Values estimated by a neural network for real and hypothetical materials (not simulated directly):

Task: estimate the ML-r²SCAN result for Ta4Nb5Au2 (C2/m, no. 12).
Answer: binding energy per atom relative to free atoms (SOC included) 6.33 eV/atom